Estimates for ideal, clean interfaces

Calculations on P42/mnm RuO2(101) on P63/mmc Sr(0001) with ML-r2SCAN+rVV10 yield an ideal work of separation (W_sep) of 2.88 J m⁻².
With ML-r2SCAN+rVV10, we obtain for bcc V(110) on orthorhombic Rh2O3(001) (remark: this method failed a lab check: work of separation) an ideal work of separation (W_sep) of 5.96 J m⁻².
Calculations on F-43m SiC(110) on F-43m HfPdSn(100) with ML-r2SCAN+rVV10 yield an ideal work of separation (W_sep) of 2.4 J m⁻².
Calculations on Os(0001) on top of X1 oxyorthosilicate-type La2SiO5(−101) with ML-r2SCAN+rVV10 (remark: this method failed a lab check: a work of adhesion's change between two substrates) yield a separation work of 1.33 J m⁻².
With ML-r2SCAN+rVV10, we obtain for cubic RbBr(100) on monoclinic ZnSiO3(110) an ideal work of separation (W_sep) of 0.48 J m⁻².
With ML-r2SCAN+rVV10, we obtain for tetragonal V3B2(110) on tetragonal Sn(100) an ideal work of separation (W_sep) of 3.21 J m⁻².
With ML-r2SCAN+rVV10, we obtain for cubic ScPt3(100) on tetragonal CuInSe2(101) (remark: this method failed a lab check: work of separation) an ideal work of separation (W_sep) of 2.02 J m⁻².
With ML-r2SCAN+rVV10, we obtain for P63/mmc Zr(0001) on Fm-3m ZrN(100) an ideal work of separation (W_sep) of 2.97 J m⁻².
Calculations on cubic Na2Se(111) on perovskite CaSnO3(010) with ML-r2SCAN+rVV10 yield an ideal work of separation (W_sep) of 1.11 J m⁻².
With ML-r2SCAN+rVV10, we obtain for B2 YAg(111) on hexagonal Ta2AlC(0001) an ideal work of separation (W_sep) of 3.23 J m⁻².
Calculations on monoclinic NbSe3(001) on orthorhombic GeS(001) with ML-r2SCAN+rVV10 (remark: this method failed a lab check: work of separation) yield an ideal work of separation (W_sep) of 0.52 J m⁻².
Calculations on tetragonal CoPt(001) on CsCl-type PrHg(111) with ML-r2SCAN+rVV10 yield an ideal work of separation (W_sep) of 3.7 J m⁻².